Surrogate-model predictions

According to surrogate HSE06, scandium replacing a gallium atom beside iodine substituting for arsenic in zinc-blende GaAs (space group F-43m) has a binding energy (positive if they attract) (I_As(0) + Sc_Ga(0) → I_As–Sc_Ga(0)) of 0.32 eV.
According to surrogate HSE06, interstitial Na beside F in place of one N atom in cubic BN has a binding energy (Fermi level at the conduction band's bottom) of 3.26 eV.
At the ML-HSE06 level, a Co_i interstitial beside a K_C substitution in C (space group Fd-3m) shows a binding energy (Fermi level at mid-gap) of 4.04 eV.
According to estimated HSE06, the I_O-O_i pair in Hf0.5Zr0.5O2 in hafnia's polar orthorhombic form, with Hf and Zr in alternate (001) planes has a stabilization energy of the pair in I_O(+1) + O_i(-2) → I_O–O_i(-1) of 1.03 eV.
According to surrogate HSE06, tin in place of one silicon atom beside a C_Si substitution in β-Si3N4 has a fixed-charge binding energy for C_Si(-2) + Sn_Si(0) → C_Si–Sn_Si(-2) of 1.06 eV.
At the estimated HSE06 level, the Ba_Zr-Ge_Zr complex in monoclinic ZrO2 (space group P21/c) shows a pair binding energy at total charge -4 of -0.27 eV.
At the ML-HSE06 level, As on O's site next to Mg on Y's site in bixbyite Y2O3 shows a binding energy (positive if they attract) (As_O(+5) + Mg_Y(0) → As_O–Mg_Y(+5)) of 2.42 eV.
At the ML-predicted HSE06 level, the nearest-neighbour pair of Be at an interstitial site and the Ta_Al substitutional defect in theta-Al2O3 (space group C2/m) shows a binding energy (positive if they attract) (Ta_Al(+1) + Be_i(+2) → Ta_Al–Be_i(+3)) of -0.94 eV.
According to surrogate HSE06, Ni on Hf's site next to interstitial N in HfO2 (space group Pca21) has a binding energy in the neutral charge state of 3.24 eV.
According to surrogate HSE06, Fe on Sr's site next to N on O's site in tetragonal SrTiO3 (space group I4/mcm) has a binding energy (positive if they attract) (Fe_Sr(+1) + N_O(+7) → Fe_Sr–N_O(+8)) of 0.4 eV.
According to surrogate HSE06, interstitial Li next to interstitial Ni in cubic BAs (space group F-43m) has a pair binding energy (Li_i(+1) + Ni_i(0) → Li_i–Ni_i(+1)) of 0.14 eV.
At the ML-HSE06 level, a single N interstitial paired with the Li interstitial at nearest-neighbour distance in wurtzite GaN shows a binding energy evaluated at the conduction band's bottom of 1.4 eV.
At the ML-HSE06 level, the Au_C-Au_C complex in 4H-SiC shows a binding energy, neutral complex from neutral partners of 1.32 eV.
At the ML-HSE06 level, Nb on Mo's site next to W on Mo's site in 2H-MoS2 (space group P63/mmc) shows a binding energy of the complex formed via Nb_Mo(-1) + W_Mo(0) → Nb_Mo–W_Mo(-1) of -0.13 eV.
At the surrogate HSE06 level, one Au atom in place of a host Si atom immediately neighbouring Cu at an interstitial site in silicon shows a E_B (neutral) of 1.22 eV.
According to ML-HSE06, an extra Fe atom between lattice sites and a single Ti atom replacing In side by side in bixbyite In2O3 (space group Ia-3) has a complex binding energy, Ti_In(+1) + Fe_i(+3) → Ti_In–Fe_i(+4) of -0.86 eV.